{"formula": "Ni₃Hf/a-Al₂O₃ interface", "xc": "ML-r2SCAN", "remark": "a learned potential made the glass; this method failed a lab check", "effective metal work function [eV]": 4.10}
{"formula": "La3Ir on amorphous ZrO2 with 7 O/nm² between them", "xc": "ML-r2SCAN", "remark": "a learned potential made the glass; this method failed a lab check", "effective metal work function [eV]": 3.51}
{"formula": "Pd₃Ca/a-SiO₂ interface", "xc": "ML-r2SCAN", "remark": "a learned potential made the glass; this method failed a lab check", "effective metal work function [eV]": 3.59}
{"formula": "crystalline Zr/a-Al₂O₃ interface", "xc": "ML-r2SCAN", "remark": "a learned potential made the glass; this method failed a lab check", "effective metal work function [eV]": 3.63}
{"formula": "TiTl/a-SiO₂ interface", "xc": "ML-r2SCAN", "remark": "a learned potential made the glass; this method failed a lab check", "effective metal work function [eV]": 3.96}
{"formula": "crystalline NbW on amorphous Al2O3 with 7 O/nm² between them", "xc": "ML-r2SCAN", "remark": "a learned potential made the glass; this method failed a lab check", "effective metal work function [eV]": 4.68}
{"formula": "Hf₃Be/a-Al₂O₃ interface", "xc": "ML-r2SCAN", "remark": "a learned potential made the glass; this method failed a lab check", "effective metal work function [eV]": 3.66}
{"formula": "FeAl on amorphous Al2O3", "xc": "ML-r2SCAN", "remark": "a learned potential made the glass; this method failed a lab check", "effective metal work function [eV]": 3.68}
{"formula": "Pt₃Bi/a-HfO₂ interface", "xc": "ML-r2SCAN", "remark": "a learned potential made the glass; this method failed a lab check", "effective metal work function [eV]": 4.58}
{"formula": "Sc3Co on amorphous Al2O3", "xc": "ML-r2SCAN", "remark": "a learned potential made the glass; this method failed a lab check", "effective metal work function [eV]": 3.40}
{"formula": "ZrIn on amorphous Al2O3", "xc": "ML-r2SCAN", "remark": "a learned potential made the glass; this method failed a lab check", "effective metal work function [eV]": 3.92}
{"formula": "Pb₃Ni/a-ZrO₂ interface", "xc": "ML-r2SCAN", "remark": "a learned potential made the glass; this method failed a lab check", "effective metal work function [eV]": 4.17}
{"formula": "Hf₃Ru/a-Al₂O₃ interface, with 2 O/nm² at the interface", "xc": "ML-r2SCAN", "remark": "a learned potential made the glass; this method failed a lab check", "effective metal work function [eV]": 3.70}
{"formula": "crystalline Re₃Zn/a-HfO₂ interface", "xc": "ML-r2SCAN", "remark": "a learned potential made the glass; this method failed a lab check", "effective metal work function [eV]": 4.30}
{"formula": "Re₃Y/a-ZrO₂ interface", "xc": "ML-r2SCAN", "remark": "a learned potential made the glass; this method failed a lab check", "effective metal work function [eV]": 3.61}
{"formula": "crystalline NbAlN₂/a-HfO₂ interface", "xc": "ML-r2SCAN", "remark": "a learned potential made the glass; this method failed a lab check", "effective metal work function [eV]": 3.92}